Machine-learning estimates, not calculations

estimated r²SCAN+rVV10 predicts that Co<sub>2</sub>MnGa(110)/PbZrO<sub>3</sub>(100) (remark: this method failed a lab check: work of separation) has a work of separation of 1.26 J/m².
estimated r²SCAN+rVV10 predicts that Pd<sub>2</sub>Ge(10-10)/Ir(110) has a work of separation of 4.06 J/m².
estimated r²SCAN+rVV10 predicts that Ni(100)/YOF(0001) (remark: this method failed a lab check: work of separation) has a work of separation of 0.61 J/m².
estimated r²SCAN+rVV10 gives LaRh<sub>2</sub>(100)/hexagonal GaN(11-20) (remark: this method failed a lab check: work of separation) a work of separation of 2.3 J/m².